Output of a DFT surrogate

amorphous C66Si19Mo15 oxynitride with 50% N | ML-r2SCAN+rVV10 (remark: a learned potential made the glass) | mass density ρ_m: 3.62 g cm⁻³
C₁₃H₁₈N₆O in Cmmm, no. 65 | ML-r2SCAN+rVV10 | modulus of rigidity (G): 5.7 GPa
NiAu2As2 in P2/m | ML-r2SCAN | resistivity ρ at 300 K: 26.6 μΩ-cm
Fe2O3 in Cmc21, (100) surface | ML-r2SCAN+U | surface energy per unit area: 0.90 J m⁻²
PdAs(213̄1) slab in P6₃/mmc, no. 194 | ML-r2SCAN | surface energy per unit area: 0.70 J m⁻²
HfNb₂N₃(101̄1) slab in P6̄m2, no. 187 | ML-r2SCAN | surface energy per unit area: 2.43 J m⁻²
junction between PbTiO₃ and AgTa₀.₅Nb₀.₅O₃, (001) orientation, at the in-plane lattice constant of LSAT | an ML model of a dielectric-dependent hybrid+SOC (remark: this method failed a lab check) | conduction-band offset (second layer minus the first layer): -0.19 eV
Mg2Ta2O7 in Fd-3m | ML-HSE06 | high-frequency dielectric constant: 4.21
junction between SrZrO₃ and Sr₀.₅Pb₀.₅ZrO₃, (001) orientation, at the in-plane lattice constant of Ba₀.₅Pb₀.₅TiO₃ | an ML model of a dielectric-dependent hybrid+SOC (remark: this method failed a lab check) | valence-band offset (first layer minus the second layer): -1.38 eV
Gd₂Ta₃In₂Cl₂O₁₂ in Pnma, no. 62 | ML-r2SCAN | estimated energy gap: 0.31 eV
BaCaWO3F4 in Cc | ML-r2SCAN | ε(0): 12.3
CaNb₈P₂N₃ in P3m1, no. 156 | ML-r2SCAN | enthalpy of formation: -0.98 eV/atom
Ca8In3 in P-1, neutral Ca vacancy, Ca-rich | ML-r2SCAN | E_form: 0.96 eV
Cr₄Ge₃ in Cm, no. 8 | ML-r2SCAN | unscreened plasma frequency: 1.60 eV
Zn(0001) on NaCl(110) | ML-r2SCAN+rVV10 with HSE06 band edges | n-SBH: 2.83 eV
SrPtTe in P2₁3, no. 198, neutral point defect V_Te, Te-rich conditions | ML-r2SCAN | E_form: 3.15 eV
AuZnPt4In2 in R3m | ML-r2SCAN | bulk modulus B_0: 166 GPa
Zr₆GeB₂Te₂Se in P2₁/c, no. 14 | ML-r2SCAN | resistivity ρ at 300 K: 46.2 μΩ-cm
Ga₄V₂O₁₁(022̄1) slab in R32, no. 155, from the bulk band edges | ML-HSE06 | VBM depth below vacuum: 9.24 eV
NbGe₂/GaP(100) Schottky contact | ML-r2SCAN | interfacial energy: 1.16 J m⁻²
lutetium chromite(001) slab in Pnma, no. 62, from the bulk band edges | ML-HSE06 | VBM depth below vacuum: 5.90 eV
Be₂(GaO₃)(OH) in P2₁, no. 4 | ML-r2SCAN | high-frequency dielectric constant: 2.95
Li₂Hf₄Sb₄ON in P2/m, no. 10 | ML-r2SCAN | bulk modulus B_0: 56 GPa
BaCu2ZrS4 in I222 | ML-r2SCAN | electron band mass: 0.96 m_0